Estimates, from a fitted model

# ML-estimated polycrystalline bulk modulus [GPa]
ZrNbHfSb is 122
TlMgCaC₃O₈ is 75
Be₄Ge₂O₉H₂ is 78
Pd5NiSc2B2 (P4/mbm) is 174
H₁₁NaNi₂Yb₂ is 50
Mo₃Re₂Cu₂N₂ is 302
Os₂Sn₂K is 65
Sm₂Ba₂Si₄Te₁₃ is 27.8
Fe₃.₃Ge₀.₉Sn₀.₁ (P6₃/mmc) is 130
MnBaO2 is 83
ZnBaPH is 49.2
IrC2 is 276
NaNi₀.₃₇Sn₁.₆₃O₄ is 123
Y2Pd3 is 106
Ag₀.₆Sn₀.₄ is 71
Cd₀.₉Hg₀.₁CS₃ is 29.2
Zn0.8Ba0.2O is 112
Ta2Zn4O9 is 152
Ni3Mo3N is 307
HoGdS₃ is 80
H₄PbN₂O is 21.9
CeS₂Tl is 43.3
Ba₀.₅₁Ce₀.₄₉ScO₂.₈₃₃ (Pm3̄m) is 140
In₂BeS₄ is 62